Estimated by a model fitted to DFT

We ran estimated hybrid DFT (HSE06) on a nearest-neighbor F_O–Sc_Al pair in α-Al2O3 (space group R-3c) and found that its complex binding energy for (F_O–Sc_Al)^{-1} formed from F_O^{-1} + Sc_Al^{0} (> 0 is attractive) is 1.28 eV.
When a nearest-neighbor P_Ge–Li_i pair in zinc-blende Si0.5Ge0.5 (an ordered alloy) is calculated with ML-estimated hybrid DFT (HSE06) (remark: shallow levels aren't counted), the charge-state transition level (+2/0) referenced to the VBM is 0.79 eV.